compound; method; remark; Φ_Bn [eV]
1L-α-In2Se3 (octahedral In down) on a Sn (101) electrode; ML-r2SCAN+rVV10 with HSE06 band edges; this method failed a lab check; -0.5
monolayer α-In2Se3 (octahedral In down) on NiSi2(111); ML-r2SCAN+rVV10 with HSE06 band edges; this method failed a lab check; -0.4
1L-BiOBr on an Os (0001) electrode; ML-r2SCAN+rVV10 with HSE06 band edges; this method failed a lab check; -0.4
1L-ZrNCl on an IrTe2 electrode; ML-r2SCAN+rVV10 with HSE06 band edges; this method failed a lab check; 0.5
1L-WSi2N4 on a Co (10-10) electrode; ML-r2SCAN+rVV10 with HSE06 band edges; this method failed a lab check; 0.5
1L-antimonene on an IrO2 (110) electrode; ML-r2SCAN+rVV10 with HSE06 band edges; this method failed a lab check; 0.8
1L-PtS2 on an Al (110) electrode; ML-r2SCAN+rVV10 with HSE06 band edges; this method failed a lab check; 1.0
1L-SnO on a Ti3C2Cl2 electrode; ML-r2SCAN+rVV10 with HSE06 band edges; this method failed a lab check; 2.5
1L-SnS2 on a Sn (100) electrode; ML-r2SCAN+rVV10 with HSE06 band edges; this method failed a lab check; 0.2
1L-ZrNCl on a CuZn (110) electrode; ML-r2SCAN+rVV10 with HSE06 band edges; this method failed a lab check; 0.3
1L-h-BN on an IrO2 (110) electrode; ML-r2SCAN+rVV10 with HSE06 band edges; this method failed a lab check; 4.0
monolayer GeS on graphite; ML-r2SCAN+rVV10 with HSE06 band edges; this method failed a lab check; 1.5